Rough figures, taken from calculations and perturbed at random

wurtzite AlN, Be_Al-Sc_Al pair
functional: approximate HSE06
energy lowering upon pairing, Be_Al(-1) + Sc_Al(0) → Be_Al–Sc_Al(-1): 0.18 eV

HfZrO4 [Pc], carbon substituting for oxygen next to substitutional scandium on the hafnium sublattice, an ordered alloy
functional: approximate HSE06
binding energy (positive if they attract) (C_O(+3) + Sc_Hf(-1) → C_O–Sc_Hf(+2)): 0.96 eV

baddeleyite-type HfO2, Cu interstitial as a nearest neighbour of one Sc atom in place of a host Hf atom
functional: approximate HSE06
binding energy (attraction positive) for Sc_Hf(-1) + Cu_i(+2) → Sc_Hf–Cu_i(+1): 1.04 eV

α-Al2O3, C on Al's site next to C on O's site
functional: approximate HSE06
remark: a level of C_Al–C_O may be missing
binding energy of the pair in charge state +3: 3.87 eV